## tetragonal Au1 Ga2 Mn1 Rh4 [P4/mmm]
ML-r²SCAN results
remark: probably metallic, and in good metals electrons carry most of the heat
lower limit of lattice thermal conductivity: 0.94 W/(m·K)

## tetragonal ordered BaSe0.5Te0.5 [I41/amd]
ML-r2SCAN+rVV10 results
lower limit of lattice thermal conductivity: 0.364 W/(m·K)

## AgAlSeS [R-3]
ML-r2SCAN+rVV10 results
lower limit of lattice thermal conductivity: 0.534 W/(m·K)

## tetragonal In1 Ru2 V1 [P4/mmm]
ML-r²SCAN results
remark: probably metallic, and in good metals electrons carry most of the heat
lower limit of lattice thermal conductivity: 1.09 W/(m·K)

## LaPt2PdFe [P4/mmm]
ML-r²SCAN results
remark: probably metallic, and in good metals electrons carry most of the heat
lower limit of lattice thermal conductivity: 0.590 W/(m·K)

## monoclinic C12H10MnSr2O6 [C2/c]
ML-r2SCAN+rVV10 results
lower limit of lattice thermal conductivity: 1.04 W/(m·K)

## Al2SbAs [P-4m2]
ML-r2SCAN+rVV10 results
lower limit of lattice thermal conductivity: 0.724 W/(m·K)

## tetragonal Ir1 Nd1 Zr1 [P4/nmm]
ML-r²SCAN results
remark: probably metallic, and in good metals electrons carry most of the heat
lower limit of lattice thermal conductivity: 0.441 W/(m·K)

## monoclinic Al3 S2 Se4 Y1 [P2/m]
ML-r²SCAN results
lower limit of lattice thermal conductivity: 0.526 W/(m·K)

## tetragonal Ca1 La1 Mg2 Ni1 [P4/mmm]
ML-r²SCAN results
remark: probably metallic, and in good metals electrons carry most of the heat
lower limit of lattice thermal conductivity: 0.607 W/(m·K)

## tetragonal Co10 Ti1 W4 [I4/mmm]
ML-r²SCAN results
remark: probably metallic, and in good metals electrons carry most of the heat
lower limit of lattice thermal conductivity: 1.24 W/(m·K)

## tetragonal Co5 Ni1 P2 [I4/mcm]
ML-r²SCAN results
remark: probably metallic, and in good metals electrons carry most of the heat
lower limit of lattice thermal conductivity: 1.45 W/(m·K)

## hexagonal Ag1 Cu1 Ga1 Mg3 Sr3 [P-6]
ML-r²SCAN results
remark: probably metallic, and in good metals electrons carry most of the heat
lower limit of lattice thermal conductivity: 0.463 W/(m·K)

## hexagonal Ag3 Al8 Au12 Pd1 [P-6m2]
ML-r²SCAN results
remark: probably metallic, and in good metals electrons carry most of the heat
lower limit of lattice thermal conductivity: 0.584 W/(m·K)

## cubic Ga1 Rh4 Y1 [F-43m]
ML-r²SCAN results
remark: probably metallic, and in good metals electrons carry most of the heat
lower limit of lattice thermal conductivity: 0.830 W/(m·K)

## tetragonal Hf1 P3 Y2 [I4/mmm]
ML-r²SCAN results
remark: probably metallic, and in good metals electrons carry most of the heat
lower limit of lattice thermal conductivity: 0.96 W/(m·K)

## cubic Ba3 O1 Si1 [Pm-3m]
ML-r²SCAN results
remark: probably metallic, and in good metals electrons carry most of the heat
lower limit of lattice thermal conductivity: 0.512 W/(m·K)

## GeY2Ni9 [R-3m]
ML-r²SCAN results
remark: probably metallic, and in good metals electrons carry most of the heat
lower limit of lattice thermal conductivity: 1.10 W/(m·K)

## orthorhombic Ag1 Cu3 S12 Sb4 Y12 [Cmmm]
ML-r2SCAN+rVV10 results
remark: probably metallic, and in good metals electrons carry most of the heat
lower limit of lattice thermal conductivity: 0.752 W/(m·K)

## trigonal ordered SrMg0.5Zn0.5 [P-3]
ML-r²SCAN results
remark: probably metallic, and in good metals electrons carry most of the heat
lower limit of lattice thermal conductivity: 0.344 W/(m·K)

## monoclinic Ga1 Pa1 Rh1 [C2/m]
ML-r²SCAN results
remark: probably metallic, and in good metals electrons carry most of the heat
lower limit of lattice thermal conductivity: 0.663 W/(m·K)

## Y7ScZn8Si16Sb32 [C2]
ML-r²SCAN results
lower limit of lattice thermal conductivity: 0.556 W/(m·K)

## orthorhombic Fe1 Mg5 [Cmmm]
ML-r²SCAN results
remark: probably metallic, and in good metals electrons carry most of the heat
lower limit of lattice thermal conductivity: 0.97 W/(m·K)

## rhombohedral Ba1 Fe1 O12 P3 Ti1 [R3]
ML-r2SCAN+U results
lower limit of lattice thermal conductivity: 1.36 W/(m·K)

## tetragonal Al3 Bi3 C6 Ti4 V8 [P4/mmm]
ML-r²SCAN results
remark: probably metallic, and in good metals electrons carry most of the heat
lower limit of lattice thermal conductivity: 1.18 W/(m·K)

## hexagonal Hf1 Mo1 N2 [P63/mmc]
ML-r²SCAN results
remark: probably metallic, and in good metals electrons carry most of the heat
lower limit of lattice thermal conductivity: 1.45 W/(m·K)

## tetragonal Fe4 Ga3 In1 Sc19 Sn6 [P4/mmm]
ML-r²SCAN results
remark: probably metallic, and in good metals electrons carry most of the heat
lower limit of lattice thermal conductivity: 0.831 W/(m·K)

## ZnIn2Se2S2 [F-43m]
ML-r²SCAN results
lower limit of lattice thermal conductivity: 0.609 W/(m·K)

## tetragonal Ge1 Mg2 Si4 [I4/mmm]
ML-r²SCAN results
remark: probably metallic, and in good metals electrons carry most of the heat
lower limit of lattice thermal conductivity: 1.03 W/(m·K)

## Ca2Au2Zn3 [C2/m]
ML-r²SCAN results
remark: probably metallic, and in good metals electrons carry most of the heat
lower limit of lattice thermal conductivity: 0.526 W/(m·K)

## monoclinic B4 F5 K1 [P21/c]
ML-r²SCAN results
lower limit of lattice thermal conductivity: 0.646 W/(m·K)

## orthorhombic Ni6 Si2 Zr1 [Pmn21]
ML-r²SCAN results
remark: probably metallic, and in good metals electrons carry most of the heat
lower limit of lattice thermal conductivity: 1.33 W/(m·K)